Surrogate-model predictions

| formula | space group | system | method | result |
|---|---|---|---|---|
| cubic ZnS | - | Si_S-Ti_Zn pair | ML-predicted HSE06 | association energy for Si_S(0) + Ti_Zn(+2) → Si_S–Ti_Zn(+2) 0.53 eV |
| HfSiO4 | I41/amd | Nb interstitial carrying total charge +3, zircon-type | ML-HSE06 | energy barrier for diffusion (excluding formation) 0.67 eV |
| monoclinic HfO2 | - | Cu on Hf's site next to W on Hf's site | ML-estimated HSE06 | charge-conserving binding energy for Cu_Hf(-3) + W_Hf(+1) → Cu_Hf–W_Hf(-2) 1.07 eV |
| α-quartz SiO2 | - | Ga on Si's site next to Y on Si's site | estimated HSE06 | binding energy (positive if they attract) (between neutral defects) 1.19 eV |